Q: What does ML-r2SCAN+rVV10 give for tetragonal ordered ZnTe0.2Se0.8 [I-4m2, #119]?
A: The modulus of elasticity in shear is 28.5 GPa.

Task: estimate the ML-r²SCAN result for Sr3P6O6La8 [P-3].
Answer: modulus of elasticity in shear 36.5 GPa

Q: What does ML-r²SCAN give for Ba3NiZn2 [Cmcm]?
A: The modulus of elasticity in shear is 6.7 GPa.

Q: What does ML-r²SCAN give for monoclinic CaMgGaTaO6 [Pc, #7]?
A: The modulus of elasticity in shear is 95 GPa.